formula & symmetry & theory & λ × ρ0 [×10⁻¹⁶ Ω m²] \\
\hline
TiCo4Au5 & P4/mmm & ML-DFT (r2SCAN) & 13.9 \\
Pt9CrY2 & #1 & ML-DFT (r2SCAN) & 17.7 \\
Ga4Ir4Sr3 & #225 & ML-DFT (r2SCAN) & 26.4 \\
AlCo6Zr5 & #65 & ML-DFT (r2SCAN) & 21.1 \\
Zn11RuZr & #12 & ML-DFT (r2SCAN) & 18.8 \\
Ni2Cu2GaZr2Ge3 & #115 & ML-DFT (r2SCAN) & 18.5 \\
Cu2RhSc5 & #55 & ML-DFT (r2SCAN) & 23.9 \\
Ti4LaEu2Si3 & #115 & ML-DFT (r2SCAN) & 41.3 \\
HfZrAl2Zn10Ni13 & P4/mmm & ML-DFT (r2SCAN) & 13.3 \\
Mg4Co3Si4 & #164 & ML-DFT (r2SCAN) & 17.7 \\
Pd3Co8Al2Sc3 & #156 & ML-DFT (r2SCAN) & 20.4 \\
AuMnTi2 & #123 & ML-DFT (r2SCAN) & 11.7 \\
In2ZnLa5 & #55 & ML-DFT (r2SCAN) & 35.1 \\
GaY4Ge2S & #187 & ML-DFT (r2SCAN) & 27.3 \\
MgCoTa4 & #124 & ML-DFT (r2SCAN) & 17.1 \\
Ni15Nb2P13 & #187 & ML-DFT (r2SCAN) & 19.7 \\